Formula & Space group & System & Method & Remark & Result \\
\hline
amorphous Hf0.21As0.48Te0.31 & - & - & ML-r²SCAN+rVV10 & a learned potential made the glass & formation energy E_f -0.35 eV/atom \\
Zr3SiO8 & I-42m & Fe on Zr's site & ML-r²SCAN with HSE06 band edges & further charges may be stable & (−1/0) acceptor level above the valence band 1.35 eV \\
GaCdLiSe3 & Cm, No. 8 & Au_Se & ML-r²SCAN with HSE06 band edges & further charges may be stable & (−1/0) acceptor level above the valence band 1.41 eV \\
Mg2Ge2As3P (001) & C2, No. 5 & - & ML-r²SCAN+rVV10 & - & surface energy σ 0.88 J/m2 \\